# Predictions of a model fitted to DFT for possibly hypothetical materials (not calculations)

With ML-DFT (r2SCAN), we obtain for Ra3Sc4O9 (I-42m) a shear modulus of 43 GPa. Calculations on ZrHfRh4 (F-43m) with ML-DFT (r2SCAN) yield a shear modulus of 92 GPa. Calculations on CNSOF5 (P-1) with ML-DFT (r2SCAN) yield a shear modulus of 4.0 GPa. Calculations on Ba2Mn3In2SnO13 (Cc) with ML-r²SCAN+U yield a shear modulus of 59 GPa. Calculations on Ca3Cu11 (Immm) with ML-DFT (r2SCAN) yield a shear modulus of 35 GPa. With ML-DFT (r2SCAN), we obtain for Sr6ZnIn6Ni2 (Pmmm) a shear modulus of 20 GPa. Calculations on In3GaO6 (Pna2_1) with ML-DFT (r2SCAN) yield a shear modulus of 63 GPa. Calculations on Zn2Si24Sn3Ge (P-1) with ML-DFT (r2SCAN) yield a shear modulus of 56 GPa. Calculations on SrGaAl2Ge2 (P-3m1) with ML-DFT (r2SCAN) yield a shear modulus of 23 GPa. With ML-r²SCAN+rVV10, we obtain for Ca2CdSb2 (Pnma) a shear modulus of 21 GPa. Calculations on NaIn4GeSb3 (P-43m) with ML-r²SCAN+rVV10 yield a shear modulus of 21 GPa. Calculations on SrCrPRh3O9 (P2_1/m) with ML-r²SCAN+U yield a shear modulus of 65 GPa.